Properties predicted by machine learning for materials that may not exist (not first-principles results).

[ML-r²SCAN+rVV10] Sb(0001)–single-layer MoTe2 interface: Wad (unrelaxed) = 0.27 J/m²
[ML-r²SCAN+U+rVV10] Cs4NaCeV2Br12 in Fm-3m: effective mass of holes = 20.0 m_0
[ML-r2SCAN meta-GGA] KY2Ti2VO10 (1 0 0) in I-4m2: E_vac − E_VBM = 6.04 eV
[ML-HSE06 hybrid DFT] W2S5 in R-3m: predicted band gap = 0.00 eV
[ML-r2SCAN meta-GGA] TiNb6BiSb2Pt in P-3m1, (10-11) surface: γ_surf = 1.49 J/m²
[ML-r²SCAN+rVV10] tin (Sn) in R-3m: αV/3 at room temperature = 11.9 ppm/K
[ML-r²SCAN+rVV10] BaSr2Au in Cmcm: shear modulus of elasticity = 8.7 GPa
[ML-r2SCAN meta-GGA] CrAl3C3 in R3m: electron-phonon resistivity at 300 K = 57 μΩ cm
[ML-HSE06 hybrid DFT] KMg2(BO3)Cl2 in R32, vanadium substitutional on magnesium (remark: further charges may be stable): (0/−1) thermodynamic transition level above the valence band edge = 6.24 eV
[ML-r2SCAN meta-GGA] Au with I in solid solution (750 K): intergranular segregation free energy = -0.67 eV
[ML-r²SCAN+rVV10] K6Cd3SiTe8 in P63mc, at 300 K: monoisotopic lattice thermal conductivity = 0.40 W/mK
[ML-r²SCAN and HSE06] Rb3Pu2TcF15 in P4_1: high-frequency relative permittivity = 2.33